| compound | symmetry | method | remark | result |
|---|---|---|---|---|
| tetragonal Ga2AsP(100) [zincblende (110)]/hexagonal MoS2(0001) interface | - | ML-r2SCAN+rVV10 | this method failed a lab check | work of interfacial separation 0.27 J/m2 |
| Zr5CrN3 | P4/mmm, #123 | ML-r2SCAN meta-GGA | - | enthalpy of formation -1.30 eV per atom |